Approximate values: calculated results with some random noise added.

The table lists the approximate r2SCAN meta-GGA lowest energy found relative to the nearest pair (charge +2, 3.73 Å apart) for a defect pair of a nitrogen vacancy and zinc substituting for gallium (V_N–Zn_Ga) in wurtzite GaN (P63mc, #186) as 1.0 eV.
Checked the approximate r2SCAN meta-GGA lowest energy found relative to the nearest pair (charge +2, 4.68 Å apart) for a defect pair of a gallium antisite on the zinc site and aluminum substituting for zinc (Ga_Zn–Al_Zn) in monoclinic InGaZnO4 (P2/m, #10, long-range-ordered alloy) and got about 0.21 eV.
We report the approximate r2SCAN meta-GGA lowest energy found relative to the nearest pair (charge 0, 4.44 Å apart) for a defect pair of phosphorus substituting for sulfur and fluorine substituting for sulfur (P_S–F_S) in 2H-MoS2 as 0.0 eV.
The approximate r2SCAN meta-GGA functional places the lowest energy found relative to the nearest pair (charge +2, 4.91 Å apart) for a defect pair of tellurium substituting for arsenic and silicon substituting for indium (Te_As–Si_In) in CuAu-type InGaAs2 (long-range-ordered alloy) at about -0.20 eV.
The approximate r2SCAN meta-GGA data give the lowest energy found relative to the nearest pair (charge -1, 3.62 Å apart) for Ge on Si's site next to N on O's site in α-quartz SiO2 (P3221) as 0.48 eV.
Approximate r2SCAN meta-GGA lowest energy found relative to the nearest pair (charge 0, 5.45 Å apart) for a defect pair of substitutional tellurium and substitutional platinum (Te_Si–Pt_Si) in diamond cubic Si (Fd-3m, #227): 1.09 eV.
[approximate r2SCAN meta-GGA] The lowest energy found relative to the nearest pair (charge +2, 4.19 Å apart) for a defect pair of fluorine substituting for oxygen and fluorine substituting for oxygen (F_O–F_O) in tetragonal HfSiO4 (I41/amd, #141) is 0.02 eV.
Turning to a defect pair of magnesium substituting for gallium and cadmium substituting for gallium (Mg_Ga–Cd_Ga) in wurtzite GaN (P63mc, #186), the approximate r2SCAN meta-GGA lowest energy found relative to the nearest pair (charge -2, 4.5 Å apart) amounts to about -0.02 eV.
For a defect pair of niobium substituting for zirconium and carbon substituting for oxygen (Nb_Zr–C_O) in monoclinic ZrO2 (P21/c, #14), the approximate r2SCAN meta-GGA lowest energy found relative to the nearest pair (charge -1, 4.47 Å apart) is about 0.75 eV.
